Compound & Space group & Case & Theory & Result \\
\hline
AgCuAl2S4 & I-42m & - & ML-r2SCAN+rVV10 & κL (avg., isotopically pure, 300 K, r2SCAN-BTE) 3.3 W/m·K \\
Cs3(Bi12H12)Br & R-3m & 300 K & ML-r2SCAN meta-GGA & phonon thermal conductivity of the isotopically pure crystal 0.57 W/m·K \\